Values estimated by a neural network for possibly hypothetical materials (not simulated directly):

Within ML-r²SCAN, Cd₂Nb₆Sr₄O₂₁ (P1, No. 1) is found to have a formation enthalpy of -2.93 eV/atom. Within ML-r²SCAN, RuCuLa₂O₆ (P4/mbm, No. 127) is found to have a formation enthalpy of -2.37 eV/atom.